Properties predicted by machine learning for materials that may not exist (not first-principles results)

interface of In0.5625Ga0.4375Sb with AlAs0.3125Sb0.6875 grown on InP(001) by ML-HSE06+SOC (remark: this method failed a lab check) => VBM of the first layer relative to the second layer 0.9 eV
interface of ZnO with In0.125Ga0.875N grown on ZnO(10−10) by ML-HSE06+SOC (remark: this method failed a lab check) => VBM of the first layer relative to the second layer -0.1 eV
Hg0.5Cd0.5Te/Cd0.125Mg0.875Te on CdTe(001) by ML-HSE06+SOC (remark: this method failed a lab check) => VBM of the first layer relative to the second layer 0.8 eV
interface of ZnSe with Al0.625Ga0.375As grown on InP(110) by ML-HSE06+SOC (remark: this method failed a lab check) => VBM of the first layer relative to the second layer -0.7 eV
interface of In0.625Ga0.375As with In0.4375Al0.1875Ga0.375As0.5Sb0.5 grown on In0.25Al0.75As(001) by ML-HSE06+SOC (remark: this method failed a lab check) => VBM of the first layer relative to the second layer -0.5 eV
InAs0.1875P0.8125/Al0.875Ga0.125Sb on InP(001) by ML-HSE06+SOC (remark: this method failed a lab check) => VBM of the first layer relative to the second layer -0.8 eV
interface of In0.4375Ga0.5625As0.625P0.375 with Al0.0625Ga0.9375As grown on Si0.21875Ge0.78125(001) by ML-HSE06+SOC (remark: this method failed a lab check) => VBM of the first layer relative to the second layer 0.0 eV
interface of In0.375Al0.375Ga0.25As with AlAs0.5625Sb0.4375 grown on In0.625Al0.375As(001) by ML-HSE06+SOC (remark: this method failed a lab check) => VBM of the first layer relative to the second layer -0.1 eV
InP/MgS0.5625Te0.4375 on CdS(001) by ML-HSE06+SOC (remark: this method failed a lab check) => VBM of the first layer relative to the second layer 0.4 eV
In0.75Al0.25P/Al0.25Ga0.75As0.375P0.625 on Ge(110) by ML-HSE06+SOC (remark: this method failed a lab check) => VBM of the first layer relative to the second layer -0.1 eV
interface of Zn0.1875Cd0.125Mg0.6875S with Zn0.1875Mg0.8125S0.5625Se0.4375 grown on Zn0.3125Mg0.6875Se(001) by ML-HSE06+SOC (remark: this method failed a lab check) => VBM of the first layer relative to the second layer -0.2 eV
In0.1875Al0.75Ga0.0625N/In0.25Ga0.75N on Al0.0625Ga0.9375N(0001) by ML-HSE06+SOC (remark: this method failed a lab check) => VBM of the first layer relative to the second layer -0.6 eV
interface of GaAs0.0625Sb0.9375 with In0.9375Ga0.0625As0.75P0.25 grown on InP(001) by ML-HSE06+SOC (remark: this method failed a lab check) => VBM of the first layer relative to the second layer 0.8 eV
In0.25Ga0.75As/InAs0.75Sb0.25 on InAs(110) by ML-HSE06+SOC (remark: this method failed a lab check) => VBM of the first layer relative to the second layer -0.1 eV
interface of CdS0.0625Se0.9375 with GaSb grown on InAs(110) by ML-HSE06+SOC (remark: this method failed a lab check) => VBM of the first layer relative to the second layer -1.5 eV
interface of In0.3125Ga0.6875As with Zn0.5Cd0.5Se0.375Te0.625 grown on GaSb(001) by ML-HSE06+SOC (remark: this method failed a lab check) => VBM of the first layer relative to the second layer 0.5 eV
interface of In0.5Al0.5As with In0.5625Ga0.4375As0.8125Sb0.1875 grown on InP(001) by ML-HSE06+SOC (remark: this method failed a lab check) => VBM of the first layer relative to the second layer -0.5 eV
interface of Hg0.375Mg0.625Se0.0625Te0.9375 with Cd0.875Mg0.125Te grown on CdTe(110) by ML-HSE06+SOC (remark: this method failed a lab check) => VBM of the first layer relative to the second layer -0.1 eV
AlP/GaAs0.5625P0.4375 on GaAs(001) by ML-HSE06+SOC (remark: this method failed a lab check) => VBM of the first layer relative to the second layer -0.8 eV
interface of Al0.5Ga0.5P with Al0.3125Ga0.6875P grown on GaP(001) by ML-HSE06+SOC (remark: this method failed a lab check) => VBM of the first layer relative to the second layer -0.1 eV
interface of Al0.375Ga0.625N with In0.0625Al0.3125Ga0.625N grown on GaN(0001) by ML-HSE06+SOC (remark: this method failed a lab check) => VBM of the first layer relative to the second layer -0.1 eV
Al0.6875Ga0.3125As0.75P0.25/Ge on GaAs(110) by ML-HSE06+SOC (remark: this method failed a lab check) => VBM of the first layer relative to the second layer -1.1 eV
In0.0625Al0.3125Ga0.625Sb/In0.5Al0.5As0.875Sb0.125 on InP0.125Sb0.875(001) by ML-HSE06+SOC (remark: this method failed a lab check) => VBM of the first layer relative to the second layer 0.3 eV
interface of Si0.03125Ge0.96875 with In0.5625Al0.4375As0.0625P0.9375 grown on InP(001) by ML-HSE06+SOC (remark: this method failed a lab check) => VBM of the first layer relative to the second layer 1.2 eV
interface of In0.5Ga0.5As with In0.25Ga0.75As grown on InP(001) by ML-HSE06+SOC (remark: this method failed a lab check) => VBM of the first layer relative to the second layer -0.1 eV
In0.25Ga0.75As0.75Sb0.25/In0.0625Ga0.9375As0.3125Sb0.6875 on InAs(110) by ML-HSE06+SOC (remark: this method failed a lab check) => VBM of the first layer relative to the second layer -0.2 eV
Cd0.125Mg0.875S0.5Se0.5/MgS0.3125Se0.4375Te0.25 on AlAs(110) by ML-HSE06+SOC (remark: this method failed a lab check) => VBM of the first layer relative to the second layer -0.9 eV
AlAs0.8125P0.1875/Al0.5Ga0.5As0.6875Sb0.3125 on In0.375Al0.3125Ga0.3125As(001) by ML-HSE06+SOC (remark: this method failed a lab check) => VBM of the first layer relative to the second layer -0.6 eV
interface of In0.8125Al0.1875As with Cd0.0625Mg0.9375Se grown on InP(001) by ML-HSE06+SOC (remark: this method failed a lab check) => VBM of the first layer relative to the second layer 1.7 eV
interface of AlSb with In0.375Ga0.625As grown on InP(001) by ML-HSE06+SOC (remark: this method failed a lab check) => VBM of the first layer relative to the second layer 0.4 eV
interface of In0.375Al0.625As with Al0.4375Ga0.5625As0.25Sb0.75 grown on InP(001) by ML-HSE06+SOC (remark: this method failed a lab check) => VBM of the first layer relative to the second layer -0.8 eV
interface of Zn0.5625Cd0.4375Se with In0.125Ga0.875As grown on InP(001) by ML-HSE06+SOC (remark: this method failed a lab check) => VBM of the first layer relative to the second layer -0.9 eV